Predictions of a model fitted to DFT for materials that may not exist (not calculations):

Crystal & Method & Remark & Predicted Tauc bandgap Eg [eV] \\
\hline
amorphous lead tellurium barium oxide (Te/(Pb+Te+Ba) = 0.28, Ba/(Pb+Te+Ba) = 0.16) & ML-r2SCAN with HSE06's shift & a learned potential made the glass; this method failed a lab check & 2.97 \\
a-Ge–As–Se (22 at.% Ge, 38 at.% As and 40 at.% Se) & ML-r2SCAN with HSE06's shift & a learned potential made the glass; this method failed a lab check & 1.19 \\
amorphous silicon aluminum boron oxide (Al/(Si+Al+B) = 0.11, B/(Si+Al+B) = 0.05) & ML-r2SCAN with HSE06's shift & a learned potential made the glass; this method failed a lab check & 7.48 \\
amorphous P6Se61S33 & ML-r2SCAN with HSE06's shift & a learned potential made the glass; this method failed a lab check & 1.73 \\
amorphous silicon titanium niobium aluminum oxide (Ti/(Si+Ti+Nb+Al) = 0.08, Nb/(Si+Ti+Nb+Al) = 0.06, Al/(Si+Ti+Nb+Al) = 0.05) & ML-r2SCAN with HSE06's shift & a learned potential made the glass; this method failed a lab check & 4.88 \\
a-HfLaScON (14.1 at.% Hf, 13.4 at.% La, 10.7 at.% Sc, 56.9 at.% O and 4.9 at.% N) & ML-r2SCAN with HSE06's shift & a learned potential made the glass; this method failed a lab check & 4.20 \\
a-Ge–As–Sb–S (50 at.% Ge, 16 at.% As, 6 at.% Sb and 28 at.% S) & ML-r2SCAN with HSE06's shift & a learned potential made the glass; this method failed a lab check & 0.52 \\
a-HfSiON (18.5 at.% Hf, 18.5 at.% Si, 41.6 at.% O and 21.5 at.% N) & ML-r2SCAN with HSE06's shift & a learned potential made the glass; this method failed a lab check & 4.12 \\
amorphous aluminum zirconium titanium oxide (Zr/(Al+Zr+Ti) = 0.1, Ti/(Al+Zr+Ti) = 0.09) & ML-r2SCAN with HSE06's shift & a learned potential made the glass; this method failed a lab check & 4.41 \\
amorphous Si39S35Al26 oxide & ML-r2SCAN with HSE06's shift & a learned potential made the glass; this method failed a lab check & 7.20 \\
a-HfAlLaON (19.7 at.% Hf, 14.2 at.% Al, 8 at.% La, 29.1 at.% O and 29.1 at.% N) & ML-r2SCAN with HSE06's shift & a learned potential made the glass; this method failed a lab check & 3.51 \\
a-SiSrAlON (27.2 at.% Si, 8.8 at.% Sr, 5.9 at.% Al, 30.8 at.% O and 27.4 at.% N) & ML-r2SCAN with HSE06's shift & a learned potential made the glass; this method failed a lab check & 4.93 \\
amorphous tantalum titanium germanium oxide (Ti/(Ta+Ti+Ge) = 0.17, Ge/(Ta+Ti+Ge) = 0.04) & ML-r2SCAN with HSE06's shift & a learned potential made the glass; this method failed a lab check & 4.47 \\
amorphous aluminum hafnium lanthanum oxide (Hf/(Al+Hf+La) = 0.29, La/(Al+Hf+La) = 0.15) & ML-r2SCAN with HSE06's shift & a learned potential made the glass; this method failed a lab check & 5.92 \\
a-Ge–Sb–Te (44 at.% Ge, 44 at.% Sb and 12 at.% Te) & ML-r2SCAN with HSE06's shift & a learned potential made the glass; this method failed a lab check & 0.27 \\
amorphous Ba54Hf30Al16 oxide & ML-r2SCAN with HSE06's shift & a learned potential made the glass; this method failed a lab check & 4.97 \\
amorphous zirconium niobium titanium oxide (Nb/(Zr+Nb+Ti) = 0.25, Ti/(Zr+Nb+Ti) = 0.11) & ML-r2SCAN with HSE06's shift & a learned potential made the glass; this method failed a lab check & 4.33 \\
a-Si–Se–S (27 at.% Si, 32 at.% Se and 41 at.% S) & ML-r2SCAN with HSE06's shift & a learned potential made the glass; this method failed a lab check & 2.69 \\
amorphous tellurium magnesium aluminum oxide (Mg/(Te+Mg+Al) = 0.18, Al/(Te+Mg+Al) = 0.06) & ML-r2SCAN with HSE06's shift & a learned potential made the glass; this method failed a lab check & 3.70 \\
amorphous Sc44Nb29Al27 oxide & ML-r2SCAN with HSE06's shift & a learned potential made the glass; this method failed a lab check & 4.52 \\
amorphous lanthanum hafnium oxide (Hf/(La+Hf) = 0.37) & ML-r2SCAN with HSE06's shift & a learned potential made the glass; this method failed a lab check & 5.29 \\
amorphous Li17S71Se12 & ML-r2SCAN with HSE06's shift & a learned potential made the glass; this method failed a lab check & 2.16 \\
amorphous Sr75Co20P5 oxide & ML-r2SCAN with HSE06's shift & a learned potential made the glass; this method failed a lab check & 3.77 \\
amorphous aluminum zirconium calcium titanium oxide (Zr/(Al+Zr+Ca+Ti) = 0.11, Ti/(Al+Zr+Ca+Ti) = 0.08, Ca/(Al+Zr+Ca+Ti) = 0.07) & ML-r2SCAN with HSE06's shift & a learned potential made the glass; this method failed a lab check & 4.51 \\
amorphous Zn45Ga33W19In3 oxide & ML-r2SCAN with HSE06's shift & a learned potential made the glass; this method failed a lab check & 3.84 \\
a-Sn–Ge–Te–S (8 at.% Sn, 52 at.% Ge, 27 at.% Te and 13 at.% S) & ML-r2SCAN with HSE06's shift & a learned potential made the glass; this method failed a lab check & 0.37 \\
amorphous bismuth tantalum oxide (Ta/(Bi+Ta) = 0.42) & ML-r2SCAN with HSE06's shift & a learned potential made the glass; this method failed a lab check & 3.84 \\
amorphous titanium barium oxide (Ba/(Ti+Ba) = 0.09) & ML-r2SCAN with HSE06's shift & a learned potential made the glass; this method failed a lab check & 4.07 \\
amorphous Bi91P9 oxide & ML-r2SCAN with HSE06's shift & a learned potential made the glass; this method failed a lab check & 3.16 \\
amorphous Si20Se80 & ML-r2SCAN with HSE06's shift & a learned potential made the glass; this method failed a lab check & 1.80 \\
a-Co–Ag–S (36 at.% Co, 31 at.% Ag and 33 at.% S) & ML-r2SCAN with HSE06's shift & a learned potential made the glass; this method failed a lab check & 2.04 \\
a-Ba–Si–Te–Se (19 at.% Ba, 4 at.% Si, 71 at.% Te and 6 at.% Se) & ML-r2SCAN with HSE06's shift & a learned potential made the glass; this method failed a lab check & 1.00 \\